Estimates, from a fitted model

# ML-estimated average volume per atom [Å³]; ML-estimated thermal conductivity [W/(m K)]; ML-estimated thermal expansion coefficient [10⁻⁶/K]; ML-estimated melting point [K]; ML-estimated Debye temperature θ_D [kelvins]
MgMo: 17.99, 32.6, 11, 1540, 348
K5AgP2: 31.8, 1.08, 34, 970, 211
Fe2HgO4: 12.11, 4.39, 7.4, 1387, 338
Tb3Pt3.95Y0.05Ge6: 18.46, 7.9, 12, 1610, 274
K3InBr6 (P21/c): 34.0, 0.61, 36, 778, 139
Er3BPb: 23.5, 2.08, 10, 1772, 262
K2FeH2Br5O: 24.9, 0.91, 29, 541, 157
SrMg0.95Ga1.05: 28.3, 14.9, 20, 986, 254
PdMo6Br14: 27.8, 1.08, 25, 743, 130
Ba3SmH3O6: 15.03, 1.35, 14, 1364, 281
CuOs2F12: 13.68, 1.47, 20, 514, 201
Rb2IrH4: 19.26, 1.29, 30, 710, 165
Y10Al3Fe: 27.3, 1.11, 12, 1276, 278
FeMn2N14O14: 14.23, 2.25, 20, 491, 265
KGd3Hf4Mg6: 26.1, 11.1, 14, 1205, 216
Ag17Ge2C4: 15.71, 14.0, 18, 996, 215
NdIn2Au2: 22.6, 22.4, 15, 1312, 179
PbYb2NiO5: 12.88, 2.78, 10, 1855, 308
Li2Pt(IO3)6: 14.00, 1.29, 27, 718, 249
DyTiAs: 20.3, 7.4, 11, 2188, 293
InTa4O8: 12.98, 2.60, 7.4, 1969, 353
Cs2Na2Nd4Nb2O13 (C2/c): 16.11, 1.09, 14, 1794, 339
GeAs2Sb2S7: 23.8, 0.97, 17, 736, 221
ZrGe2Ga2: 18.14, 17.6, 13, 1155, 340
KHo0.77Sm0.23C2O6: 13.16, 1.61, 19, 1275, 365
Ta4Ti2Cu2NO17: 11.87, 1.97, 4.8, 1596, 425
Rb6CeGa2P5: 31.7, 0.93, 24, 1057, 192
S2I2O3F4: 21.1, 1.04, 32, 271, 134
K2SiS4: 26.6, 1.15, 28, 834, 224
Ba2Cu2Gd3Mn2O12: 12.62, 2.59, 11, 1787, 381
Br2H2O7Sr (P21/c): 13.84, 1.06, 32, 649, 279
BaCe2CoO5: 14.85, 1.93, 13, 2045, 335